{"compound": "Fe2BeGeS4", "space_group": "I-42m, tetragonal", "method": "ML-HSE06", "high-frequency relative permittivity": 7.7}